Output of a DFT surrogate for possibly hypothetical materials (not simulated directly)

| Compound | Symmetry | Case | Theory | Activation energy for migration [eV] |
|---|---|---|---|---|
| magnesium zirconate | R3c | Mg hopping between interstitial positions, ion charge: 2, path: the easiest | ML-HSE06 on a learned potential's paths | 2.1 |
| Ge5Ga3 | Cmmm | Ge migration by the interstitial mechanism, path: the easiest | ML-r2SCAN on a learned potential's paths | 0.2 |
| InIr | P213 | In migration by the vacancy mechanism, path: the easiest | ML-r2SCAN on a learned potential's paths | 1.0 |
| MgGa₂SnAs₄ | R3m | Mg vacancy migration, ion charge: 2, path: the easiest | ML-r2SCAN+rVV10 on a learned potential's paths | 1.4 |